A fitted model's guesses (not first-principles results)

Formula	Space group	Case	Theory	Result
K₃Li₆Ta₂AsO₁₂	P-42₁c	-	ML-HSE06	estimated bandgap 5.70 eV
Li₄OBr₂(100) surface	I4/mmm	from the bulk band edges	ML-HSE06	VBM depth below vacuum 6.50 eV